Machine-learning estimates, not calculations

Formula, Space group, System, Theory, Result
monoclinic hafnium zirconate (HfZrO4), Pc, "nearest-neighbor Li_i–Ba_Hf pair, an ordered alloy", surrogate HSE06, binding energy (positive if they attract) (Ba_Hf(-2) + Li_i(+1) → Ba_Hf–Li_i(-1)) 0.55 eV
m-hafnium(IV) oxide, -, nearest-neighbor Be_i–N_O pair, ML-predicted HSE06, binding energy (positive if they attract) (N_O(+3) + Be_i(+2) → N_O–Be_i(+5)) -1.01 eV
alpha-quartz silicon(IV) oxide, P3221, nearest-neighbor Te_O–B_Si pair, estimated HSE06, binding energy (positive if they attract) (Fermi level at the conduction band's bottom) 0.72 eV
corundum (aluminum(III) oxide), -, nearest-neighbor N_i–Zr_Al pair, estimated HSE06, binding energy (positive if they attract) (Zr_Al(0) + N_i(-1) → Zr_Al–N_i(-1)) 0.96 eV